Machine-learning estimates, not calculations

Calculations on a GaP(111)B [F-43m]/Li2Te(111) [Fm-3m] junction with ML-predicted r²SCAN+rVV10 yield a work of separation of 0.7 J/m2. Calculations on Fm-3m Pt(100) on I-4 ZnIn2Se4(001) with ML-predicted r²SCAN+rVV10 (remark: this method failed a lab check: work of separation) yield a work of separation of 2 J/m2. Calculations on a Co2MnGa(111) [Fm-3m]/Ag(110) [Fm-3m] junction with ML-predicted r²SCAN+rVV10 yield a work of separation of 2.8 J/m2. Calculations on a CdSnAs2(110) [I-42d]/CaCl2(110) [Pnnm] junction with ML-predicted r²SCAN+rVV10 yield a work of separation of 0.3 J/m2. Calculations on Ibam Ba2ZnAs2(010) on P63/mmc InGaO3(10-12) with ML-predicted r²SCAN+rVV10 yield a work of separation of 1.1 J/m2. Calculations on R-3m Bi3Se4(0001) on Pm-3m YbHg(100) with ML-predicted r²SCAN+rVV10 yield a work of separation of 2.8 J/m2. Calculations on a FeAl6(001) [Cmcm]/W(111) [Pm-3n] junction with ML-predicted r²SCAN+rVV10 yield a work of separation of 5.1 J/m2. Calculations on P63mc AlN(11-20) on C2/c Nb2O5(001) with ML-predicted r²SCAN+rVV10 yield a work of separation of 1.3 J/m2. With ML-predicted r²SCAN+rVV10, we obtain for P-6m2 TaN(10-10) on Fd-3m Pd13Te3(100) a work of separation of 1.8 J/m2. With ML-predicted r²SCAN+rVV10, we obtain for a TmMg(110) [Pm-3m]/Si(100) [Fd-3m] junction (remark: this method failed a lab check: work of separation) a work of separation of 2.8 J/m2. Calculations on a Pd13Te3(100) [Fd-3m]/Ca4Bi2O(001) [I4/mmm] junction with ML-predicted r²SCAN+rVV10 (remark: this method failed a lab check: work of separation) yield a work of separation of 1.8 J/m2. Calculations on a CaO(100) [Fm-3m]/AgSbF6(100) [Ia-3] junction with ML-predicted r²SCAN+rVV10 yield a work of separation of 1 J/m2. Calculations on a V3Sn(100) [Pm-3n]/LaB6(111) [Pm-3m] junction with ML-predicted r²SCAN+rVV10 yield a work of separation of 2.7 J/m2. With ML-predicted r²SCAN+rVV10, we obtain for an Y5Si3(0001) [P6_3/mcm]/CoPt(100) [P4/mmm] junction a work of separation of 3.9 J/m2. With ML-predicted r²SCAN+rVV10, we obtain for an Ir2Si(100) [Pnma]/PtIn2(111) [Fm-3m] junction a work of separation of 2.9 J/m2. With ML-predicted r²SCAN+rVV10, we obtain for a Ca(100) [Fm-3m]/Sr2TiO4(110) [I4/mmm] junction (remark: this method failed a lab check: work of separation) a work of separation of 1.2 J/m2. Calculations on a NbN(10-10) [P-6m2]/RbHoSe2(10-14) [R-3m] junction with ML-predicted r²SCAN+rVV10 (remark: this method failed a lab check: work of separation) yield a work of separation of 0.6 J/m2. With ML-predicted r²SCAN+rVV10, we obtain for the Zn(0001)–LaInO3(001) interface (remark: this method failed a lab check: a work of adhesion's change between two substrates) a work of separation of 0.9 J/m2. With ML-predicted r²SCAN+rVV10, we obtain for a Mo3Si(111) [Pm-3n]/SrO2(001) [I4/mmm] junction (remark: this method failed a lab check: work of separation) a work of separation of 4.5 J/m2. Calculations on a Cu(100) [Fm-3m]/CaZnF4(001) [I4_1/a] junction with ML-predicted r²SCAN+rVV10 (remark: this method failed a lab check: work of separation) yield a work of separation of 0.6 J/m2. Calculations on a Hf5Ge3(0001) [P6_3/mcm]/PtTe(0001) [R-3m] junction with ML-predicted r²SCAN+rVV10 yield a work of separation of 2 J/m2. With ML-predicted r²SCAN+rVV10, we obtain for a DyH2(111) [Fm-3m]/PrMg2(111) [Fd-3m] junction a work of separation of 1.4 J/m2. Calculations on Pm-3m YPt3(100) on Pa-3 PtP2(100) with ML-predicted r²SCAN+rVV10 (remark: this method failed a lab check: work of separation) yield a work of separation of 3.5 J/m2. With ML-predicted r²SCAN+rVV10, we obtain for Pnnm CuSe2(010) on Pm-3m BaMoO3(100) a work of separation of 1.1 J/m2.